- Sr3ZnIBr8 (Pm): ML-r2SCAN+rVV10 shifted to the HSE06 gap predicted absorption edge offset above Eg 0.122 eV
- tetragonal Rb₂NaEuF₆ (I4/m): ML-r2SCAN shifted to the HSE06 gap predicted absorption edge offset above Eg 0.910 eV
- TlCr3V2S8 (Cm): ML-r2SCAN shifted to the HSE06 gap predicted absorption edge offset above Eg 0.156 eV
- monoclinic NaMnPaS₄ (Pc): ML-r2SCAN shifted to the HSE06 gap predicted absorption edge offset above Eg 0.135 eV
- tetragonal ZnCdS₂ (P4̄m2): ML-r2SCAN+rVV10 shifted to the HSE06 gap predicted absorption edge offset above Eg 0.031 eV
- monoclinic PTeSe₂ (Pm): ML-r2SCAN+rVV10 shifted to the HSE06 gap predicted absorption edge offset above Eg 0.317 eV
- orthorhombic Tl₂CdBr₄ (Pbam): ML-r2SCAN+rVV10 shifted to the HSE06 gap predicted absorption edge offset above Eg 0.372 eV
- rhombohedral CaHf₄(AsO₄)₆ (R3̄): ML-r2SCAN shifted to the HSE06 gap predicted absorption edge offset above Eg 0.477 eV